Calculated results with some random noise added

{"compound": "GaN", "system": "Be–Ca complex (Be_i–Ca_Ga)", "method": "approximate HSE", "pairing energy (positive if bound) for neutral pair from neutral constituents [eV]": 4.07}
{"compound": "α-Al2O3", "system": "Zr–Hf complex (Zr_Al–Hf_Al)", "method": "approximate HSE", "(+2/+1) charge transition level above the VBM [eV]": 4.71}
{"compound": "rhombohedral YOF", "space_group": "R-3m", "system": "Sn diffusing interstitially, net charge +4", "method": "approximate r²SCAN", "remark": "The r2SCAN search in the smaller supercell gave a path whose top lies 0.7 eV above this path's highest saddle in that same cell; In r2SCAN a form with the displaced host atom further from the guest, or the host further rearranged, lies up to 0.1 eV below the lowest compact form; In r2SCAN the search met a form with two or more host atoms on other elements' sites, 3.7 eV under the path's top; The r2SCAN search in 96 sites also met a path whose top is at only about 2.3 eV; The lowest form's or the saddle's largest moves, in the smaller cell and then in HSE06, add up to over 0.8 Å, so HSE06's value is less sure", "migration barrier in the (0 0 1) plane [eV]": 2.98}
{"compound": "Si3N4", "space_group": "P63/m", "system": "Sb migration by the interstitial mechanism, β-phase, charge +1", "method": "approximate r²SCAN", "migration energy along [0 0 1] [eV]": 0.49}